Estimated by a model fitted to DFT

SiC in P63mc, Ru_C–V_C complex [-2], 4H by ML-estimated HSE06 => migration energy 4.28 eV
InP in F-43m, interstitial Ru, q = +2, zinc-blende by estimated r2SCAN => migration barrier 1.34 eV
ZnSe, Se-site As with an adjacent Se vacancy, q = +3, zinc-blende by surrogate r2SCAN => rate-limiting migration barrier 1.5 eV
beta-Si3N4, oxygen atom occupying a nitrogen site beside a barium atom occupying a silicon site by estimated HSE06 (remark: shallow levels aren't counted) => location of ε(0/-1) above the valence band edge 1.6 eV